Estimates, from a fitted model

For each compound: ML-estimated elastic constant c13 [GPa]; ML-estimated volume per atom [Å³/atom]; ML-estimated Debye temperature θ_D [kelvins]
V₃Te₇ is 22.8 25.0 170
Cr₅Ge₃ (No. 140) is 33.5 13.32 450
Ti₀.₂₅Si₀.₇₅O₂ is 30.2 13.32 570
ZnN₃ is 23.8 14.23 280
Sc₃Tl is 40.8 22.9 270
Ca₄Cu₃PdF₁₈ is 49.1 12.96 380
Mn0.98Mg0.01Mo0.0025Ca0.0075CO3 is 74 10.33 530
Mn₇Ge is 33.3 12.82 420